Within ML-DFT-r2SCAN, SmCrO₄Br in C2/m, no. 12 is found to have an electronic permittivity by r2SCAN of 4.2.

Within ML-r2SCAN+rVV10 with HSE06 band edges, BaAgSb(0001) on top of Bi₂Se₃O₁₀(100) is found to have a valence offset (film less substrate) of 4.2 eV.

Within ML-r2SCAN+rVV10, Pnma GeS(100) on Pm-3m ScPt3(111) (remark: this method failed a lab check) is found to have a work of separation of 1.7 J/m².

a stack with a mixed oxide of calcium (75%) and lutetium (25%) between amorphous SiO₂ and amorphous HfO₂ was studied in ML-DFT-r2SCAN (remark: a learned potential made the glass; this method failed a lab check; the HfO2 is largely crystalline), where its threshold shift equals -0.74 V.

A (100)-oriented surface of Zr₂Ti₈Sn₃Te₃₁ in Pmm2, no. 25 was studied in ML-r2SCAN+rVV10, where its surface energy equals 0.3 J/m2.

Within ML-r2SCAN+rVV10 with HSE06 band edges, P4/nmm BaHfN2(001) on Pmc21 ScAlN2(100) [wurtzite (11-20)] is found to have a valence offset (film less substrate) of 0.5 eV.

Within ML-r2SCAN, quasi-harmonic to first order, Zr₄TaCo₄ in I4/m, no. 87 is found to have a mean linear thermal expansion at 300 K by r2SCAN of 8 10⁻⁶/K.

Within an ML model of a learned potential, Se₆₃Sb₁₉As₁₁Si₇ glass is found to have a density of 4.5 g/cm³.

Manganese dissolved at low concentration in A15 tungsten was studied in ML-DFT-r2SCAN, where its heat of solution from its element equals 0.5 eV.

Within ML-DFT-r2SCAN, the (010) surface of TaYBe2 in Cmcm is found to have a surface energy of 1.1 J/m2.

Within ML-r2SCAN+rVV10, C₁₄H₈Cl₄K₂O₅ in C2/c, no. 15 is found to have an electron effective mass of 6 m_e.

Nb₆V₃Co₃Rh₄ in R32, no. 155 was studied in ML-DFT-r2SCAN, where its formation energy equals -0.3 eV/atom.

The (110) surface of BaSr3Nb2GeO9 in P21 (from the bulk band edges) was studied in ML-DFT-HSE06, where its ionization potential equals 3.3 eV.

BaSnP in P4/nmm, no. 129 was studied in ML-PBEsol+SOC, where its resistivity at 300 K equals 53 μΩ cm.

A (100)-oriented surface of ZnZr₂N₃ in C2, no. 5 was studied in ML-DFT-r2SCAN, where its work function equals 3.4 eV.

ScCu₂In₅ in Cmcm, no. 63 was studied in ML-DFT-r2SCAN, where its predicted band gap equals 0.0 eV.

BL ScAsSe₄ was studied in ML-r2SCAN+rVV10 (remark: this method failed a lab check), where its work of separation equals 0.27 J/m².

Cd(0001) on BaF2(110) (fluorite structure) was studied in ML-r2SCAN+rVV10 with HSE06 band edges, where its electron barrier equals 3.5 eV.

Within ML-DFT-r2SCAN, a (201)-oriented surface of ordered Ba₀.₇₅Sr₀.₂₅O in Cmmm, no. 65 (from the bulk band edges) is found to have an ionization potential of 3.2 eV.

Ag₂ZnGeS₄ in I-4, no. 82 was studied in ML-DFT-HSE06, where its electronic permittivity equals 5.8.

A (21-34)-oriented surface of TiSnBr₆ in R-3, no. 148 was studied in ML-r2SCAN+rVV10, where its surface energy equals 0.2 J/m2.

Within ML-r2SCAN+rVV10, CrGdH₂I₄ in P-6m2, no. 187 is found to have a hole mass of 1.6 m_e.

1L WSi₂N₄ in contact with CuZn(110) was studied in ML-r2SCAN+rVV10, where its unrelaxed work of separation equals 0.4 J/m².

Within ML-DFT-r2SCAN, amorphous Ta35S38Sb27 (remark: a learned potential made the glass) is found to have a static dielectric constant of 23.

Within ML-r2SCAN+U, a (110)-oriented surface of barium iron tantalate in Fm-3m, no. 225 is found to have a surface energy of 1.3 J/m2.

Ni9IrPt2 in P4/mmm was studied in ML-DFT-r2SCAN, where its mean linear thermal expansion at 300 K equals 11 ppm/K.

Within ML-r2SCAN+rVV10 with HSE06 band edges, MgMoN₂(0001) on top of perovskite CaSnO₃(001), coincidence cell 4 is found to have a valence offset (film less substrate) of 4.2 eV.

Sr₄O₃ in I-43d, no. 220 was studied in ML-DFT-r2SCAN, where its formation energy equals -2.4 eV/atom.

Within ML-DFT-r2SCAN, Ta₂RuSi in I4/mmm, no. 139 is found to have a plasma frequency of 5.2 eV.

tetragonal BaTiO₃(110) on top of InGaAs₂(112) [zincblende (110)] was studied in ML-r2SCAN+rVV10 with HSE06 band edges, where its valence offset (film less substrate) equals -3.4 eV.

CsLiTeO₄ in I-4, no. 82 was studied in ML-DFT-r2SCAN, where its electron effective mass equals 0.7 m_e.

Within ML-r2SCAN+rVV10, Rb₃BAs₂ in C2/c, no. 15 (at 300 K) is found to have an isotopically pure lattice thermal conductivity of 0.6 W/(m K).